Estimates for ideal, clean interfaces

Formula & Method & Remark & Work of separation [J/m²] \\
\hline
CoAl(110)/Sc-ended ScB2(11−21) interface & surrogate r2SCAN+rVV10 & this method has passed no lab check, and failed one on pairs that react & 2.33 \\
LaZn5(11-21) covered by Rh(111) & surrogate r2SCAN+rVV10 & - & 3.77 \\
Pd2Ge(10-10) covered by tetragonal MoO2(100) & surrogate r2SCAN+rVV10 & - & 1.09 \\
Cs2GeF6(111) covered by V2O5(001) & surrogate r2SCAN+rVV10 & - & 0.14 \\
TlBr(100) covered by CsPbCl3(100) & surrogate r2SCAN+rVV10 & - & 0.39 \\
P63/mmc Ta4AlC3(0001) on Fd-3m YRh2(100) & surrogate r2SCAN+rVV10 & - & 4.34 \\
Al3Sc(111)/KCl(001) interface & surrogate r2SCAN+rVV10 & this method failed a lab check: a work of adhesion's change between two substrates & 0.31 \\
P63/mmc Ti2GaN(10-11) on Fm-3m LaSe(100) & surrogate r2SCAN+rVV10 & - & 1.49 \\
ZnTe(100) covered by BaSnO3(100) & surrogate r2SCAN+rVV10 & - & 1.29 \\
GeSb2Te4(0001) covered by Ag(111) & surrogate r2SCAN+rVV10 & this method failed a lab check: work of separation & 0.82 \\
P63/mmc Nb2GaC(0001) on F-43m ZnSe(110) & surrogate r2SCAN+rVV10 & this method failed a lab check: work of separation & 2.62 \\
tetragonal GeO2(110) covered by CuScS2(11-20) & surrogate r2SCAN+rVV10 & - & 1.26 \\
F-43m BAs(110) on I4/mcm SrS2(112) & surrogate r2SCAN+rVV10 & - & 0.73 \\
ZnCN2(100) covered by CaAl4O7(100) & surrogate r2SCAN+rVV10 & - & 1.02 \\
Mo(110) covered by YNi2(111) & surrogate r2SCAN+rVV10 & - & 3.54 \\
Pa-3 PdSb2(110) on Fm-3m La(111) & surrogate r2SCAN+rVV10 & - & 2.7 \\
LaSe(100) covered by Co2AlSi2(01-11) & surrogate r2SCAN+rVV10 & - & 1.59 \\
AgCuS(100) covered by YSi(001) & surrogate r2SCAN+rVV10 & this method failed a lab check: work of separation & 2.02 \\
AlP(110) covered by LaTaO4(001) & surrogate r2SCAN+rVV10 & - & 1.51 \\
P63/mmc Ru(0001) on Pm-3m AuZn(111) & surrogate r2SCAN+rVV10 & - & 3.39 \\
P21212 Pd7Se4(010) on I-42d ZnGeP2(100) & surrogate r2SCAN+rVV10 & this method failed a lab check: work of separation & 1.74 \\
P4/mmm MnIr(112) on Pm-3m TiRe(111) & surrogate r2SCAN+rVV10 & - & 5.2 \\
Zn(0001) covered by PtSn2(111) & surrogate r2SCAN+rVV10 & - & 1.12 \\
Zn(0001)/SrVO3(110) interface & surrogate r2SCAN+rVV10 & this method has passed no lab check, and failed one on pairs that react & 0.69 \\